These calculated values have been blurred a little, so none is exact

compound  symmetry  case  theory  result
C  Fd-3m  As on C's site next to N on C's site  approximate HSE06  E(+1/0) - E_VBM 2.79 eV
4H-SiC  -  gallium–vacancy defect pair (Ga_{Si}–V_{C})  approximate HSE06  E(0/-1) - E_VBM 2.83 eV
monoclinic HfO2  -  silicon–tantalum defect pair (Si_{Hf}–Ta_{Hf})  approximate HSE06  E(+2/+1) - E_VBM 0.34 eV
α-Al2O3  -  carbon–titanium defect pair (C_{O}–Ti_{Al})  approximate HSE06  E(+1/0) - E_VBM 3.16 eV